Rough figures, taken from calculations and perturbed at random

With approximate DFT-HSE06, we obtain for Ge on Zr's site next to interstitial O in monoclinic ZrO2 in P21/c a binding energy Eb (energy released on pairing) for Ge_{Zr}[0] + O_{i}[2+] ⇌ (Ge_{Zr}–O_{i})[2+] of 0.63 eV.
With approximate DFT-HSE06, we obtain for the (v_{Al}–Zr_{Al}) defect complex in wurtzite AlN (remark: v_Al can rearrange into a lower defect) a binding energy Eb (energy released on pairing) for Zr_{Al}[+] + v_{Al}[2-] ⇌ (Zr_{Al}–v_{Al})[-] of 1.78 eV.
Calculations on N on O's site next to interstitial Cu in alpha-Al2O3 in R-3c with approximate DFT-HSE06 yield a binding energy Eb (energy released on pairing) for N_{O}[0] + Cu_{i}[2+] ⇌ (N_{O}–Cu_{i})[2+] of 0.38 eV.
Calculations on the (v_{Ga}–S_{O}) defect complex in β-Ga2O3 with approximate DFT-HSE06 (remark: S_O–v_Ga can rearrange into a lower defect; v_Ga can rearrange into a lower defect) yield a binding energy Eb (energy released on pairing) for S_{O}[0] + v_{Ga}[3-] ⇌ (S_{O}–v_{Ga})[3-] of 0.41 eV.
With approximate DFT-HSE06, we obtain for the (Sc_{Hf}–Ca_{Hf}) defect complex in baddeleyite-type HfO2 a binding energy Eb (energy released on pairing) for n-type limit, EF = Ec of -0.38 eV.
Calculations on the (Ga_{Hf}–C_{O}) defect complex in hafnium zirconium oxide HfZrO4 in Pc (ordered alloy) with approximate DFT-HSE06 yield a binding energy Eb (energy released on pairing) for neutral defects of 4.24 eV.